# Approximate values from a learned model for materials that may not exist

Q: What does ML-r2SCAN+rVV10 with HSE06 band edges give for Ni2In3(0001) (P-3m1)/InGaZnO4(11-20) (R3m) (remark: this method failed a lab check)?
A: The EF − Ev at the interface is 2.7 eV.

Task: estimate the ML-r2SCAN shifted to the HSE06 gap result for tetragonal Na10O3Br4 in I4/mmm, no. 139.
Answer: Abbe's number 24

Q: What does ML-r2SCAN+U shifted to the HSE06 gap give for trigonal Ca2YHoCl5F5 in P3, no. 143?
A: The photon energy at which the direct absorption coefficient reaches 10 μm⁻¹ is 7.4 eV.

Q: What does ML-r2SCAN give for monoclinic KMg2ScGa3H6 (010) in Cc, no. 9?
A: The predicted band gap at the surface is 1.2 eV.